Estimates, from a fitted model

For each compound: ML-estimated effective mass [m₀]; ML-estimated CTE [×10⁻⁶ K⁻¹]
SrIn30Te46: 0.26 12
Nb3Br7: 4.7 21
ScZn2GaO5: 0.37 6.7
ZnGa2Te4Pt2Se2: 0.38 11
SrLiP: 0.47 16
Ca2MnSe3: 1.0 14
BrPb: 0.27 31
ordered Al0.75Ga0.25P: 0.37 4.2
BiTeCl0.2F0.8: 0.22 21
ZnSiSb2: 0.24 6.6
TcH4S4N (I4_1/a, no. 88): 2.1 26
CdSe0.97Te0.03: 0.11 3.7
AlCsSe2: 0.69 26
Pb0.22Sn0.78Se: 0.12 19
Tm0.95LiPr0.05SiO4: 0.57 8
Fd-3m Cd1.45InCr0.1Sn0.45S4: 0.20 10
La4SeO9: 0.9 11
VLi2P21: 1.9 13
Cd1.45Ga1.1Sn0.405Ti0.045O4: 0.25 7.6
C2/m TaBr4: 1.7 26
CdSiSb2: 0.053 6.0
Br2O5: 1.6 44
AgIn4.85Cr0.15S8: 0.23 10
Ag3TaSr2O6: 0.62 8